Within ML-r2SCAN+U+rVV10, the (30-31) surface of RaMnO3 (space group P63/mmc) is found to have an ionization potential of 4.75 eV. Na<sub>3</sub>AlFe<sub>2</sub>Te<sub>3</sub>O<sub>3</sub> (space group No. 12) was studied in ML-r2SCAN+U, where its formation energy from the elements equals -1.38 eV/atom. Within ML-r2SCAN, InIr on amorphous HfO2 with 7 O/nm² between them (remark: a learned potential made the glass; this method failed a lab check) is found to have an effective work function of the metal on the dielectric of 5.09 eV. Er and Lu on each other's sites in ErLuO2(O2) (space group Cm) (charge: 0) was studied in ML-r2SCAN, where its energy cost of swapping two nearby atoms equals 0.07 eV. ordered SnTe<sub>0.25</sub>Se<sub>0.75</sub> (space group No. 33) was studied in ML-r2SCAN+rVV10, where its hole mass equals 0.36 m_0. I4/mmm Ba<sub>2</sub>ZrS<sub>4</sub>(001) grown on R-3m NiBr<sub>2</sub>(0001) was studied in ML-r2SCAN+rVV10 with HSE06 band edges, where its valence band offset of Ba<sub>2</sub>ZrS<sub>4</sub> with respect to NiBr<sub>2</sub> equals 1.73 eV. The (111) facet of FeCo<sub>6</sub>Si (space group No. 225) was studied in ML-r2SCAN, where its surface energy γ equals 2.15 J m-2. The (21-30) surface of GdIn2O4 (space group P63cm) (from the bulk band edges) was studied in ML-HSE06, where its ionization potential equals 4.99 eV. Within ML-r2SCAN, La2GaSi2 (space group C2/m) is found to have a plasma frequency of 2.23 eV. Within ML-r2SCAN+rVV10, C<sub>5</sub>H<sub>7</sub>CdCl<sub>2</sub>NO<sub>2</sub> (space group No. 19) is found to have a hole mass of 5.1 m_0. amorphous Si81Nb19 oxide was studied in ML-r2SCAN with HSE06's shift (remark: a learned potential made the glass; this method failed a lab check), where its estimated Tauc gap energy E<sub>T</sub> equals 5.03 eV. ZnAl2Si4P2S (space group R3m) was studied in ML-r2SCAN, where its conduction-band effective mass equals 0.41 m_0. Within ML-r2SCAN, Zn2ScAlS5 (space group P-3, no. 147) is found to have a formation energy from the elements of -1.34 eV/atom. amorphous Al56Hf44 oxynitride with 14% N was studied in ML-r2SCAN (remark: a learned potential made the glass), where its static relative permittivity equals 14.1. Paired Co-on-Mn and Mn-on-Co antisites in ZrMnGa<sub>3</sub>Co<sub>4</sub>Ag<sub>7</sub> (space group No. 166) (charge: 0) was studied in ML-r2SCAN, where its energy cost of swapping two nearby atoms equals -0.06 eV. Within ML-r2SCAN, dilute-limit Sn incorporation in beta-Ca is found to have a ΔH<sub>sol</sub> (elemental solute reference) of -1.38 eV.